Within ML-r²SCAN, RbSiNH4F14 (space group No. 1) is found to have a heat of formation of -1.97 eV/atom. amorphous Ge42Ag12As18Se28 was studied in ML-r2SCAN with HSE06's shift (remark: a learned potential made the glass; this method failed a lab check), where its estimated Tauc-plot optical bandgap equals 0.39 eV. Within ML-r2SCAN+rVV10, NiAl(110) on AlF3(01−12) (rhombohedral trifluoride structure) (remark: this method failed a lab check) is found to have a separation work of 0.41 J m-2. the In0.25Al0.1875Ga0.5625As–InAlP (In content 81.25%) heterointerface, pseudomorphic on InP(001) was studied in ML-HSE06 + SOC (remark: this method failed a lab check), where its band offset VBM(In0.25Al0.1875Ga0.5625As) − VBM(In0.8125Al0.1875P) equals 0.48 eV. K3P(0001) [P63/mmc] on top of SrMg2As2(0001) [P-3m1] was studied in ML-r2SCAN+rVV10 with HSE06 band edges, where its band offset VBM(K3P) − VBM(SrMg2As2) equals 0.29 eV. Within ML-r2SCAN+rVV10, MoB(110) covered by AgMg(110) (remark: this method failed a lab check) is found to have a separation work of 2.42 J m-2. Within ML-RPBE, Ag3Ni10Ga3Al2Li2O20(01-12) surface (space group No. 146) is found to have an adsorption energy of NH calculated with the RPBE functional of 1.16 eV. Y3TaO7 (space group P1) was studied in ML-r²SCAN, where its hole effective mass mp* equals 3.7 m_0. Within ML-r²SCAN, Pt5WP (space group No. 123) is found to have a G of 63 GPa. Within ML-HSE, a V_Nb center in Nb2Sr4O9 (space group No. 15) (remark: further charges may be stable) is found to have an E(-/0) - E_VBM of 1.79 eV. The (100) surface of La2As7F (space group P213) was studied in ML-r²SCAN, where its ionization potential (IP) equals 4.73 eV. The (10-110) surface of Ti5Y4O (space group R-3m) was studied in ML-r²SCAN, where its vacuum work function equals 3.21 eV. bilayer CrOI was studied in ML-r2SCAN+rVV10 (remark: this method failed a lab check), where its work of adhesion (Wad) equals 0.265 J m-2. Interstitial H in La2W2O9 (space group P-1) was studied in ML-HSE (remark: further charges may be stable), where its E(0/+) - E_VBM equals 3.72 eV. Sb2TeSe2 (space group No. 12) was studied in ML-HSE, where its estimated band gap equals 0.84 eV. Within ML-r2SCAN and r2SCAN+rVV10, AgTl3Te2 (space group No. 14) is found to have a static k value of 38.2.